Estimates from a network trained on simulations

We ran ML-r²SCAN on HfCoSi2 [Immm] and found that its estimated bandgap is 0.00 eV.

When ordered SbGe0.25Sn0.75 [Pm-3m] is calculated with ML-r²SCAN, the estimated bandgap is 0.00 eV.

When AgIrO2Cl3 [Pbcm] is calculated with ML-r²SCAN, the estimated bandgap is 0.00 eV.

We ran ML-r²SCAN+rVV10 on IrS4 [P21/c] and found that its estimated bandgap is 0.00 eV.

When La4Sn8Ru [P4mm] is calculated with ML-r²SCAN, the estimated bandgap is 0.00 eV.

We ran ML-r²SCAN on KSbCl4 [P2/c] and found that its estimated bandgap is 3.56 eV.

We ran ML-r²SCAN+rVV10 on C36H29N3O8 [P1] and found that its estimated bandgap is 2.22 eV.

We ran ML-r²SCAN+rVV10 on ordered In3AsTe2.5S0.5 [Pmm2] and found that its estimated bandgap is 0.46 eV.